Surrogate-model predictions

surrogate r2SCAN predicts that Pd_C with a neighbouring V_C [0] in diamond has an energy barrier for diffusion (excluding formation) of 8.38 eV.

surrogate HSE06 predicts that S hopping via vacancies in ZnTe [F-43m] (zinc-blende, on Te's site, paired with a vacancy of Te, charge 0) has a migration barrier of 2.04 eV.

ML-estimated r2SCAN gives the interstitial Cl atom in charge state -1 in MgO [Fm-3m] (rock-salt) a kinetic barrier to long-range diffusion of 1.44 eV.

surrogate HSE06 predicts that Cr on interstitial sites with charge +1 in CdTe (zinc-blende) has a kinetic barrier to long-range diffusion of 0.49 eV.

ML-predicted HSE06 gives Ti atom at an interstitial site in charge state +4 in tetragonal ZrO2 a migration barrier of 2.15 eV.

ML-predicted r2SCAN predicts that mobile interstitial B in the +1 charge state in garnet Y3Al5O12 has a hopping barrier for long-range diffusion of 1.19 eV.

estimated r2SCAN predicts that diffusing Hf interstitials with charge +2 in zinc-blende GaP has a migration barrier of 1.69 eV.

surrogate r2SCAN gives Ru_N + V_N complex in TiN (rock-salt) a hopping barrier for long-range diffusion of 3.78 eV.

ML-estimated r2SCAN predicts that substitutional As on the Si sublattice diffusing with a Si vacancy carrying total charge +2 in SiC [P63mc] (4H) has a diffusion barrier of 6.21 eV.

surrogate r2SCAN predicts that vacancy-assisted Cu on Si sites (with V_Si) in charge state +1 in Si (diamond-cubic) has a hopping barrier for long-range diffusion of 1 eV.

ML-r2SCAN predicts that the +2 state of substitutional Mo on the Zn sublattice diffusing with a Zn vacancy in zinc-blende ZnSe has a migration barrier of 1.86 eV.

surrogate r2SCAN predicts that interstitial C atoms carrying total charge +2 in zinc-blende GaSb has an energy barrier for diffusion (excluding formation) of 0.88 eV.